Machine-learning estimates, not calculations

Vacancy-mediated zinc diffusion on the carbon sublattice in cubic carbon (C) [Fd-3m] (diamond-cubic, 1- charge state) was studied in estimated DFT-HSE06, where its migration barrier equals 8.44 eV.
A complex of an interstitial carbon atom and tellurium at the oxygen position in monoclinic ordered Hf0.5Zr0.5O2 [Pc] (an ordered alloy) was studied in ML-estimated DFT-HSE06, where its binding energy (positive if they attract) (between neutral defects) equals 0.84 eV.
Mg on Ge's site next to Si on Ge's site in rutile GeO2 [P42/mnm] was studied in ML-predicted DFT-HSE06, where its binding energy (positive if they attract) (Fermi level at mid-gap) equals 0.11 eV.
Within ML-predicted DFT-HSE06, a complex of an interstitial potassium atom and yttrium at the aluminum position in θ-alumina [C2/m] is found to have a binding energy (positive if they attract) (Y_Al(0) + K_i(-1) → Y_Al–K_i(-1)) of 0.62 eV.
Within estimated DFT-r2SCAN, vanadium diffusing interstitially in monoclinic IGZO (InGaZnO4) [P2/m] (ordered crystalline, 3+ charge state) is found to have a migration barrier of 1.12 eV.
Within ML-DFT-r2SCAN, tantalum diffusing interstitially in hexagonal tungsten diselenide (WSe2) [P63/mmc] (bulk 2H, neutral charge state) is found to have a migration barrier of 1.55 eV.
A complex of scandium at the silicon position and scandium at the hafnium position in zircon-type hafnium silicate was studied in estimated DFT-HSE06 (remark: shallow levels aren't counted), where its transition level above valence band (-1/-2) equals 1.37 eV.
Phosphorus diffusing interstitially in cubic aluminum arsenide (AlAs) [F-43m] (zinc-blende, neutral charge state) was studied in estimated DFT-r2SCAN, where its migration barrier equals 1.04 eV.
Within ML-estimated DFT-HSE06, a complex of an interstitial carbon atom and rhenium at the zirconium position in monoclinic zirconia [P21/c] (remark: shallow levels aren't counted) is found to have a transition level below conduction band (-1/-2) of 0.87 eV.
Fe on Ga's site next to La on Ga's site in β-Ga2O3 [C2/m] was studied in ML-DFT-HSE06, where its binding energy (positive if they attract) (Fe_Ga(+1) + La_Ga(0) → Fe_Ga–La_Ga(+1)) equals 0.31 eV.
Within ML-DFT-r2SCAN, bromine diffusing interstitially in hexagonal beryllium oxide (BeO) [P63mc] (wurtzite, 1- charge state) is found to have a migration barrier of 1.99 eV.
Within surrogate DFT-HSE06, a complex of yttrium at the hafnium position and lutetium at the hafnium position in ferroelectric orthorhombic hafnium oxide is found to have a binding energy (positive if they attract) (Fermi level at the host's own trapped hole's level) of 0.7 eV.
Within ML-predicted DFT-HSE06, a complex of oxygen at the nitrogen position and iron at the silicon position in beta-silicon nitride (remark: shallow levels aren't counted) is found to have a transition level above valence band (+1/0) of 0.29 eV.
A complex of an interstitial chromium atom and aluminum at the calcium position in cubic calcium fluoride (CaF2) [Fm-3m] was studied in ML-DFT-HSE06, where its binding energy (positive if they attract) (Al_Ca(-1) + Cr_i(0) → Al_Ca–Cr_i(-1)) equals 1.43 eV.
Within ML-DFT-r2SCAN, hydrogen diffusing interstitially in cubic indium oxide (In2O3) [Ia-3] (bixbyite, 1+ charge state) is found to have a migration barrier of 0.96 eV.
Within ML-DFT-HSE06, a complex of antisite yttrium on the oxygen sublattice and lanthanum at the yttrium position in cubic yttrium oxide is found to have a binding energy (positive if they attract) (La_Y(0) + Y_O(+3) → La_Y–Y_O(+3)) of 0.41 eV.